# Approximate values from a learned model for real and hypothetical materials

According to ML-HSE06, Dy2Hf2O7 (Cmc21) has a high-frequency relative permittivity of 3.90.